Output of a DFT surrogate (not first-principles results).

| Formula | Symmetry | Theory | E_form [eV per atom] |
|---|---|---|---|
| ZrNb6Fe14Ir3 | Pm | ML-r2SCAN | -0.2 |
| Fr2KTaGa8Te4Se9 | I-42m | ML-r2SCAN+rVV10 | -0.8 |
| La2CuGe3 | Pmm2 | ML-r2SCAN | -0.8 |
| Sb2In2S5 | P-3m1 | ML-HSEsol | -0.4 |
| YIr2Si2 | I4/mmm | ML-r2SCAN | -1.2 |
| Pd5S | Cm | ML-r2SCAN | -0.1 |
| Y7AsP5 | P2_1 | ML-r2SCAN | -1.7 |
| VFeSn | Cm | ML-r2SCAN | 0.0 |
| ScP3N6 | Fdd2 | ML-HSE06 | -0.8 |
| Mg2TeS2 | C2 | ML-r2SCAN+rVV10 | -1.2 |
| MgZrZnGa | Pmmm | ML-r2SCAN | -0.4 |
| GdB3S4O2 | P1 | ML-r2SCAN | -1.6 |
| ordered Sn0.5Si0.5Se2 | I-4 | ML-r2SCAN | -0.4 |
| K3NpO4(OH)2 | Ibca | ML-r2SCAN | -2.1 |
| Sr2AgPdO6 | R3 | ML-r2SCAN | -1.4 |
| Fe2Ti6O15 | Pmm2 | ML-r2SCAN+U | -2.9 |
| AgPu2O6 | I4/mmm | ML-r2SCAN+U | -2.3 |
| Ba8ZnN2 | P21/c | ML-r2SCAN+rVV10 | -0.3 |
| ScPuBr2Cl6 | P-1 | ML-r2SCAN+rVV10 | -1.9 |
| Ca2Fe2Si3 | C2/m | ML-r2SCAN | -0.3 |
| Cu3Ti2Ta2O12 | Pn-3 | ML-r2SCANh | -2.5 |
| La2Fe3RuGe4 | P1 | ML-r2SCAN | -0.5 |
| HfZnFeAs2O8 | P2_1/c | ML-r2SCAN+U | -2.1 |
| YIr2B2 | Fddd | ML-r2SCAN | -0.8 |